Estimates, from a fitted model

Table. ML-estimated Debye temperature [K].
BiGa₂Rh, 213
GaGeTe₃, 181
Tc4N, 463
Zr₃SiC₂, 595
BaCo₂, 169
Zr₂H₂NiN₄, 499
NdNiAl₄, 423
LaIr₂As₂, 264
BaCo₂Ga₈.₇₅In₀.₂₅, 309
Hf₀.₆₇Zr₀.₃₃, 239
CuBSi₄N₄, 409
Fe2.64Ge0.9Si0.1Te2, 221
Yb₂Tm, 126
Sr₂B₂Ir₅, 246
CoBr₃F₁₂, 194
SiRe₂HC, 379